ML-r²SCAN+rVV10 predicts that the (2 0 1) surface of YSr3Te4 [Cmmm, #65] has a surface energy of 0.46 J m⁻².